formula  space group  functional  550 nm reflectance [%]
tetragonal intermetallic Pt2CuIn  P4/mmm, No. 123  ML-r2SCAN meta-GGA  58.0
monoclinic MgSc2Ti2Co2Tc10  P2/m, No. 10  ML-r2SCAN meta-GGA  61.6
Y5Th2Ir6  I4/mmm  ML-r2SCAN meta-GGA  49.5
PdPtAuIn  Pmmm  ML-r2SCAN meta-GGA  61.4
MgIrHf2  Cmcm  ML-r2SCAN meta-GGA  50.7
In3BiPO  P21/m  ML-r2SCAN meta-GGA  47.7
tetragonal intermetallic Pt5AuBi4  I4, No. 79  ML-r2SCAN meta-GGA  64.9
tetragonal Sc7V3Si3Sb3P3  I4/mmm, No. 139  ML-r2SCAN meta-GGA  45.2